Machine-learning estimates, not calculations

| Compound | Symmetry | Case | Functional | Remark | Result |
|---|---|---|---|---|---|
| 4H-SiC | - | H(Si)–Ge(C) complex | surrogate HSE06 | shallow levels aren't counted | (0/-) defect level below the bottom of the conduction band 2.15 eV |
| monoclinic HfO2 | P21/c | interstitial C next to interstitial Cr | ML-predicted HSE06 | shallow levels aren't counted | (0/-) defect level above the top of the valence band 3.67 eV |
| HfZrO4 | Pc | Ga on Hf's site next to La on Zr's site, an ordered alloy | estimated HSE06 | shallow levels aren't counted | (0/2-) defect level above the top of the valence band 1.32 eV |
| β-Ga₂O₃ | C2/m | Clᵢ–Hf(Ga) complex | estimated HSE06 | - | pairing energy for Fermi level in the middle of the gap (positive = bound) -0.22 eV |
| h-BN | - | Liᵢ–Ba(B) complex | ML-HSE06 | - | pairing energy for Ba(B)[+] + Liᵢ[+] ⇌ (Ba(B)-Liᵢ)[2+] (positive = bound) 0.46 eV |
| ZrO2 | P42/nmc | Sn migration by the interstitial mechanism, tetragonal, charge +4 | estimated r2SCAN | - | migration barrier 2.63 eV |
| InP | - | Nb hopping between interstitial positions, net charge +5 | estimated r2SCAN | - | migration barrier 2.59 eV |
| HfSiO4 | I41/amd | N on O's site next to Ti on Hf's site | ML-HSE06 | - | pairing energy for neutral pair from neutral constituents (positive = bound) 0.31 eV |